Predictions of a model fitted to DFT for materials that may not exist (not calculations):

1. PdTcZn$_{5}$Li$_{5}$O$_{12}$ in Ama2: ML-r2SCAN shifted to the HSE06 gap optical birefringence (λ → ∞) 0.175
2. Te$_{4}$O$_{4}$Cl$_{8}$ in P4$_{2}$/n: ML-r2SCAN+rVV10 shifted to the HSE06 gap optical birefringence (λ → ∞) 0.129
3. CuY$_{2}$Te$_{4}$ in P2$_{1}$/c: ML-r2SCAN shifted to the HSE06 gap optical birefringence (λ → ∞) 0.252
4. Bi$_{2}$O$_{9}$Se$_{2}$ in P$\bar{1}$: ML-r2SCAN shifted to the HSE06 gap optical birefringence (λ → ∞) 0.045
5. InCuBi$_{2}$O$_{6}$ in Pc: ML-r2SCAN+U shifted to the HSE06 gap optical birefringence (λ → ∞) 0.37
6. AmCsF$_{6}$ in R$\bar{3}$: ML-r2SCAN shifted to the HSE06 gap optical birefringence (λ → ∞) 0.0222
7. CuCo5Cl12 in C2/m: ML-r2SCAN+U+rVV10 shifted to the HSE06 gap optical birefringence (λ → ∞) 0.171
8. C4H14MgAs2O10P2 in P21: ML-r2SCAN+rVV10 shifted to the HSE06 gap optical birefringence (λ → ∞) 0.046
9. TbLaTe$_{3}$ in Pnma: ML-r2SCAN+rVV10 shifted to the HSE06 gap optical birefringence (λ → ∞) 0.089
10. Sr$_{3}$Te$_{2}$O$_{9}$ in Pmmn: ML-r2SCAN shifted to the HSE06 gap optical birefringence (λ → ∞) 0.028
11. (N2F6)(F2PO4)2 in P21/c: ML-r2SCAN+rVV10 shifted to the HSE06 gap optical birefringence (λ → ∞) 0.200
12. Y$_{4}$SrO$_{6}$ in Cmcm: ML-r2SCAN+U shifted to the HSE06 gap optical birefringence (λ → ∞) 0.31
13. K$_{3}$CsH$_{4}$ in I4/mmm: ML-r2SCAN+rVV10 shifted to the HSE06 gap optical birefringence (λ → ∞) 0.0041
14. In$_{3}$MgKB$_{6}$O$_{15}$ in P$\bar{1}$: ML-r2SCAN shifted to the HSE06 gap optical birefringence (λ → ∞) 0.052
15. ZnP$_{2}$H$_{8}$ in I4$_{1}$/acd: ML-r2SCAN shifted to the HSE06 gap optical birefringence (λ → ∞) 0.031
16. InNa$_{3}$O$_{3}$ in P2$_{1}$/c: ML-r2SCAN shifted to the HSE06 gap optical birefringence (λ → ∞) 0.041
17. Dy2W3Se12 in Iba2: ML-r2SCAN shifted to the HSE06 gap optical birefringence (λ → ∞) 0.134
18. Rb$_{3}$PrB$_{2}$O$_{6}$ in P2$_{1}$/c: ML-r2SCAN shifted to the HSE06 gap optical birefringence (λ → ∞) 0.028
19. Nb$_{2}$ZrHgO$_{8}$ in P2: ML-r2SCAN shifted to the HSE06 gap optical birefringence (λ → ∞) 0.125
20. CdScCa$_{3}$BO$_{7}$ in Pnma: ML-r2SCAN shifted to the HSE06 gap + SOC optical birefringence (λ → ∞) 0.0270
21. Mo$_{4}$FeTl$_{2}$YO$_{16}$ in P$\bar{3}$m1: ML-r2SCAN+U shifted to the HSE06 gap optical birefringence (λ → ∞) 0.0117
22. Li2AlAsSe4 in P2/m: ML-r2SCAN shifted to the HSE06 gap optical birefringence (λ → ∞) 0.35
23. RhSiSe in P2$_{1}$/c: ML-r2SCAN+rVV10 shifted to the HSE06 gap optical birefringence (λ → ∞) 0.32
24. GaIn$_{7}$K$_{3}$Cs$_{21}$S$_{24}$ in P2$_{1}$: ML-r2SCAN+rVV10 shifted to the HSE06 gap optical birefringence (λ → ∞) 0.0161
25. EuLi3O8P2 in Pmna, orthorhombic: ML-r2SCAN shifted to the HSE06 gap optical birefringence (λ → ∞) 0.052
26. FrInW2O8 in C2/c: ML-r2SCAN shifted to the HSE06 gap optical birefringence (λ → ∞) 0.052
27. K4Na4AlCoF14 in P63mc: ML-r2SCAN+U shifted to the HSE06 gap optical birefringence (λ → ∞) 0.0037
28. TlIrI6 in R-3m: ML-r2SCAN shifted to the HSE06 gap + SOC optical birefringence (λ → ∞) 0.31
29. Mg$_{2}$Te$_{3}$S in P1: ML-r2SCAN+rVV10 shifted to the HSE06 gap optical birefringence (λ → ∞) 1.02
30. SnPbZn$_{2}$Rb$_{4}$ in Amm2: ML-r2SCAN shifted to the HSE06 gap optical birefringence (λ → ∞) 0.65
31. Sr2CeThAs4 in P2/m: ML-r2SCAN+rVV10 shifted to the HSE06 gap optical birefringence (λ → ∞) 0.38
32. Y$_{3}$O$_{6}$P in Cmc2$_{1}$: ML-r2SCAN shifted to the HSE06 gap optical birefringence (λ → ∞) 0.054